ML estimates for known or invented materials.

[ML-DFT-r2SCAN] F in Pt at 650 K: free energy of segregation to grain boundaries = -0.6 eV
[ML-DFT-r2SCAN] amorphous Ta75Nb25 oxide (remark: a learned potential made the glass): static dielectric constant = 20
[ML-DFT-r2SCAN] HfSn on top of Ga2AsP(001): interface energy = 0.3 J/m²
[ML-DFT-r2SCAN] LaGeAsO6 (P312), (10-10) surface: surface energy = 1.1 J/m2
[ML-DFT-r2SCAN] NaSc3O5 (Pnma, No. 62): shear modulus = 60 GPa
[ML-DFT-HSE06] YWN3 (C2/c), (11-1) surface, from the bulk band edges: ionization energy = 5.4 eV
[ML-DFT-r2SCAN] Li2HfSn5TeO14 (C2/c, No. 15): static permittivity = 17
[ML-HSE06 + SOC] Al0.75Ga0.25Sb/In0.0625Al0.8125Ga0.125Sb heterojunction, (001) orientation, at the in-plane lattice constant of AlSb (remark: this method failed a lab check): electron barrier from the first layer into the second = 0.0 eV
[ML-r2SCAN with HSE06 band edges] AgCuHgSiSe4 (I-4), Ca on Ag's site (remark: further charges may be stable): transition level above valence band (+1/0) = 0.8 eV
[ML-DFT-PBEsol] W8GaSn (102) (P4/nmm, No. 129): work function = 4.6 eV
[ML-r2SCAN+rVV10] Pb(111) on a W2B(101) substrate (remark: this method failed a lab check): work of separation = 2.4 J/m²
[ML-DFT-r2SCAN] Zn4Ta2O9 (P2_1/c, No. 14): shear modulus = 66 GPa